# Values estimated by a neural network for possibly hypothetical materials (not first-principles results)

* Nd2C2Te (C2/m), (111) surface: ML-r²SCAN work function 2.84 eV
* calcium pyrotantalate (110) (Fd-3m) on top of Ba<sub>3</sub>W<sub>2</sub>O<sub>9</sub>(01-12) (R-3c): ML-r²SCAN+rVV10 (remark: this method failed a lab check) work of separation 0.88 J/m²
* BiSe<sub>3</sub> (Cmcm, orthorhombic): ML-HSE06 predicted band gap 0.00 eV
* ZnSb2GaO6 (P1): ML-r²SCAN+U formation energy -1.62 eV/atom